* CaZr4P5 [R-3m]: ML-r2SCAN estimated band gap 0.00 eV
* LiBaPa2O8 [C2/m]: ML-r2SCAN estimated band gap 0.00 eV
* La6Ni6Te16S [R3m]: ML-r2SCAN estimated band gap 0.00 eV
* Sc2MgCu3 [P4/mmm]: ML-r2SCAN estimated band gap 0.00 eV